Wherever a method is named below, the value is a machine-learned estimate of what it would give, not a calculation or measurement. Some random noise has been added.

Based on surrogate r2SCAN, the dopant segregation energy for Si occupying one Ge site at the buried interface of Tl-covered Ge(110) (remark: an idealized interface) is estimated at 0.1 eV.
The surrogate HSE06 functional places the binding energy (separated minus paired, all defects neutral) for the first-neighbour pair formed by the Au-on-Ge substitution and substitutional As on the Si site in SiGe, ordered as zinc blende (the real alloy is random) at 1.7 eV.
We consider the nearest-neighbour pair of an extra vanadium atom between lattice sites and the Re-on-In substitution in crystalline InGaZnO4, with Ga and Zn ordered in rows, for which the surrogate HSE06 binding energy (neutral pair relative to its separate neutral parts, positive if bound) is 2.7 eV.
The surrogate HSE06 data give the pair binding energy (energy of the isolated neutral defects minus that of the neutral pair) for the Ni-on-Ge substitution adjacent to a single B atom replacing Si in SiGe as about 0.1 eV.
If surrogate r2SCAN is used for an extra Cl atom between lattice sites at the interface of Si(111) with an overlayer of Mg (hcp) (remark: an idealized interface), the resulting energy of segregation (dopant at the optimal interface site minus dopant in the semiconductor) is -5.2 eV.
Method: surrogate r2SCAN; property: bulk-to-interface segregation energy; structure: a substitutional Sb atom at the WN/Si(110) interface (remark: an idealized interface); value: -0.6 eV.
Turning to a defect pair in SiGe, ordered as zinc blende (the real alloy is random) with one Se atom in place of a host Ge atom next to the Na_Si substitutional defect, the surrogate HSE06 binding energy (cost of moving the two defects far apart, all species neutral) amounts to 3.11 eV.
The surrogate r2SCAN+rVV10 functional places the relaxed separation work for K(110)/TaN-ended tungsten carbide-type TaN(10-11) with Al at a coverage of 0.67 ML between film and substrate (remark: this method has passed no lab check, and failed one on pairs that react) at 1.16 J/m2.
The surrogate HSE06 prediction for the attachment energy (one extra neutral interstitial joining a neutral cluster, positive if bound) of one N atom in an interstitial position attached to the vacancy-dopant cluster B2V in silicon is about 3.10 eV.
The predicted pair binding strength (energy by which the neutral pair lies below its separate neutral constituents) for the nearest-neighbour configuration of one H atom in place of a host Ge atom and one Ag atom in an interstitial position in SiGe, ordered as zinc blende (the real alloy is random), using surrogate HSE06, is 3.13 eV.
